Approximate values from a learned model for possibly hypothetical materials:

Compound  Space group  Functional  Result
Co1 Fe1 Si1 (011)  Pnma  ML-RPBE  nitrogen adsorption energy calculated with the RPBE functional -0.1 eV
As3 In4 K1 (011̄2)  P3̄m1  ML-DFT (r2SCAN)  r2SCAN Ead(NH₃) -0.7 eV